# Predictions of a model fitted to DFT (not first-principles results)

tetragonal PbTiO3(100)/CoGa(110) was studied in ML-r²SCAN+rVV10, where its minimum interfacial distance equals 1.9 Å. Ga2MnMg6 in Imm2, #44 was studied in ML-r²SCAN+rVV10, where its DOS(E_F) equals 0.35 per eV per atom. CsSiO2F in P2_1/m, #11 was studied in ML-r²SCAN shifted to the HSE06 gap, where its real part of the complex refractive index at 589 nm equals 1.5. Within ML-r²SCAN, Al5Ga5Cu2Pd12 in Cm is found to have a largest on-site spin moment (sphere-integrated) of 0.4 μ_B. Ba3Sb2Zn2Si4 in P6_3/m, #176 was studied in ML-r²SCAN, where its reflectance at 633 nm equals 42 %. Within ML-r²SCAN, ZnNiAs in P4/nmm, #129 is found to have a constant-volume specific heat capacity at 298 K of 0.36 J/g·K. glassy B53C47 (ρ = 2.518 g/cm³) was studied in ML-r²SCAN+rVV10 (remark: a learned potential made the glass), where its average nearest-neighbor bond length equals 1.62 Å. InLa2YO6 in P2_1/c, #14 was studied in ML-r²SCAN, where its vibrational free energy at 298 K equals 16 meV per atom. RuMn8Nb3 in P3m1, #156 was studied in ML-r²SCAN, where its DOS at the Fermi level equals 0.7 per eV per atom. Within ML-r²SCAN, Ba5W2N7 in P-1 is found to have a universal anisotropy index (5G_V/G_R + K_V/K_R − 6) of 0.6. Within ML-r²SCAN+rVV10 with HSE06 band edges, a BaMgF4(010)/BaHCl(001) heterostructure is found to have an E_c(film) - E_c(substrate) of 1.1 eV. Pd3Ni2Sc3 in P-62m, #189 was studied in ML-r²SCAN, where its solar absorptivity of the opaque material equals 41 %.